# Values estimated by a neural network (not first-principles results)

| Formula | Functional | Remark | Young's modulus E [GPa] |
|---|---|---|---|
| amorphous Al72Si28 oxide | ML-r2SCAN+rVV10 | a learned potential made the glass | 125 |
| melt-quenched amorphous Ge51Sb21Te28 | ML-r2SCAN+rVV10 | a learned potential made the glass | 39.7 |
| a-Fe67P33 | ML-DFT (r2SCAN) | a learned potential made the glass; the modulus is about 15% above a fully relaxed glass's | 156 |
| melt-quenched amorphous Si0.55Sc0.3Ti0.15O1.85 | ML-r2SCAN+rVV10 | a learned potential made the glass | 82 |
| amorphous Ge44As28Se28 | ML-r2SCAN+rVV10 | a learned potential made the glass | 39.5 |
| melt-quenched amorphous Si0.47Al0.36B0.08Ta0.09OxNy (N/(N+O) = 0.08) | ML-r2SCAN+rVV10 | a learned potential made the glass | 91 |
| amorphous C63Si25H12 at 2.265 g/cm³ | ML-r2SCAN+rVV10 | a learned potential made the glass | 174 |
| amorphous N93Ni7 oxide | ML-r2SCAN+rVV10 | a learned potential made the glass | 38.0 |
| amorphous Nb51B39Ge10 oxide | ML-r2SCAN+rVV10 | a learned potential made the glass | 54 |
| a-Co43Hf23Nb22Si12 | ML-DFT (r2SCAN) | a learned potential made the glass; the modulus is about 15% above a fully relaxed glass's | 141 |
| amorphous Ag10Te90 | ML-r2SCAN+rVV10 | a learned potential made the glass | 24.2 |
| amorphous S89Si11 oxide | ML-r2SCAN+rVV10 | a learned potential made the glass | 41.3 |
| amorphous Zr89Te11 oxide | ML-r2SCAN+rVV10 | a learned potential made the glass | 124 |
| amorphous Fe70Co17B13 | ML-DFT (r2SCAN) | a learned potential made the glass; the modulus is about 15% above a fully relaxed glass's | 162 |
| amorphous Se89Zr11 oxide | ML-r2SCAN+rVV10 | a learned potential made the glass | 41.1 |
| melt-quenched amorphous B0.41Hf0.38Al0.21O1.69 | ML-r2SCAN+rVV10 | a learned potential made the glass | 106 |
| amorphous P45Ni39H16 at 2.254 g/cm³ | ML-r2SCAN+rVV10 | a learned potential made the glass | 97 |
| melt-quenched amorphous Sn0.49Ga0.43Zr0.08O1.785 | ML-r2SCAN+rVV10 | a learned potential made the glass | 131 |
| melt-quenched amorphous La0.65Hf0.35OxNy (N/(N+O) = 0.34) | ML-r2SCAN+rVV10 | a learned potential made the glass | 90 |
| amorphous Si50Al25Mg22Hf3 oxide | ML-r2SCAN+rVV10 | a learned potential made the glass | 94 |
| amorphous Nb63La37 oxide | ML-r2SCAN+rVV10 | a learned potential made the glass | 74 |
| melt-quenched amorphous Te0.37Bi0.32Mg0.31O1.53 | ML-r2SCAN+rVV10 | a learned potential made the glass | 52.9 |
| amorphous Co29Zn35Y36 | ML-DFT (r2SCAN) | a learned potential made the glass; the modulus is about 15% above a fully relaxed glass's | 61 |
| melt-quenched amorphous In0.88Zn0.06Al0.06O1.47 | ML-r2SCAN+rVV10 | a learned potential made the glass | 109 |
| melt-quenched amorphous B80H5Hf15 (density 1.987 g/cm³) | ML-r2SCAN+rVV10 | a learned potential made the glass | 213 |
| melt-quenched amorphous Ge9Se51Te40 | ML-r2SCAN+rVV10 | a learned potential made the glass | 16.3 |
| melt-quenched amorphous Ga7Ge23Sb7Te63 | ML-r2SCAN+rVV10 | a learned potential made the glass | 23.0 |
| a-Ga33Ni67 | ML-DFT (r2SCAN) | a learned potential made the glass; the modulus is about 15% above a fully relaxed glass's | 109 |
| a-Co79Sc14Zr7 | ML-DFT (r2SCAN) | a learned potential made the glass; the modulus is about 15% above a fully relaxed glass's | 123 |
| melt-quenched amorphous Hf0.73La0.23Si0.04OxNy (N/(N+O) = 0.36) | ML-r2SCAN+rVV10 | a learned potential made the glass | 130 |
| melt-quenched amorphous Al33B12C55 (density 2.800 g/cm³) | ML-r2SCAN+rVV10 | a learned potential made the glass | 297 |
| melt-quenched amorphous Ge32Sb43Se17Te8 | ML-r2SCAN+rVV10 | a learned potential made the glass | 34.6 |